Ba4Sn3O10 (Cmce), (100)-oriented surface, from the bulk band edges by ML-HSE06 → E_vac − E_VBM 7.00 eV
Mn2Pd2Al (I4/mmm), pair of Pd_Mn and Mn_Pd antisite defects, charge: 0 by ML-r2SCAN → energy cost of swapping two nearby atoms 0.56 eV